ML estimates for materials that may not exist (not first-principles results):

According to ML-r²SCAN, rhombohedral WCa<sub>4</sub>O<sub>6</sub> [No. 167] (300 K) has a κ<sub>L</sub> (isotopically pure) of 3.10 W/m-K.
According to ML-r2SCAN+rVV10, monoclinic Zr<sub>2</sub>In<sub>2</sub>MnSe<sub>6</sub> [No. 12] has a bulk modulus of 35.5 GPa.
At the ML-r²SCAN level, orthorhombic Si<sub>12</sub>Sn<sub>3</sub>Ge [No. 66] shows a high-frequency dielectric constant ε<sub>∞</sub> (r2SCAN) of 13.5.
At the ML-r²SCAN level, orthorhombic CaHfP<sub>2</sub>O<sub>8</sub> [No. 62] (300 K) shows a κ<sub>L</sub> (isotopically pure) of 2.52 W/m-K.
At the ML-r²SCAN level, RbAlH2 [Pnma] shows a static relative permittivity of 7.7.
According to ML-GGA-PBEsol, ScTaC2 [R-3m] has an estimated band gap of 0.00 eV.
According to ML-r2SCAN+rVV10, amorphous GeAsSbTe (atomic ratio Ge:As:Sb:Te = 8:8:20:64) (remark: a learned potential made the glass) has a formation energy of 0.05 eV atom⁻¹.
According to ML-r²SCAN, the tetragonal Ga<sub>4</sub>Ni<sub>8</sub>N(111) surface [No. 123] has a surface energy of 1.57 J/m^2.